Output of a DFT surrogate for materials that may not exist (not simulated directly).

According to ML-r2SCAN+U, Ti6Co2H3ClO12 (P-1) has a ΔH_f of -2.50 eV per atom.